Machine-learning estimates, not calculations

When Fm-3m Yb(110) on Fm-3m BaF2(110) is calculated with ML-estimated r2SCAN+rVV10 (remark: this method failed a lab check: work of separation), the work per unit area to separate the interface into two free surfaces is 0.83 J m⁻².

We ran ML-estimated r2SCAN+rVV10 on the cubic TiIr3(111)/rhombohedral Bi(0001) interface and found that its work per unit area to separate the interface into two free surfaces is 1.64 J m⁻².